These calculated values have been blurred a little, so none is exact

Task: estimate the approximate r2SCAN result for Br atom at an interstitial site [+1] in CdTe in F-43m (zinc-blende).
Answer: activation energy for migration (in all three dimensions) 0.68 eV

Q: What does approximate r2SCAN give for N atom at an interstitial site, q = 0 in SiC (4H, unpaired electrons: 1)?
A: The migration barrier (within the (0 0 1) plane) is 2.32 eV.

Q: What does approximate r2SCAN give for migration of interstitial calcium in HfO2 in Pca21 (polar orthorhombic, charge +2) (remark: r2SCAN's barrier changed by +0.47 eV from the smaller supercell to the larger, so it may not be converged in the cell's size)?
A: The diffusion barrier (along [0 0 1]) is 2.28 eV.

Q: What does approximate r2SCAN give for S_O–V_O pair [0] in Ga2O3 in C2/m (β-phase)?
A: The migration barrier (along [0 1 0]) is 3.32 eV.

Task: estimate the approximate HSE06 result for Be_Sc–V_Sc pair carrying total charge -4 in Sc2O3 in Ia-3 (bixbyite) (remark: The guest and the vacancy have formal charges of one sign, so they may repel, and be kept together only by the definition).
Answer: migration enthalpy (in all three dimensions) 2.12 eV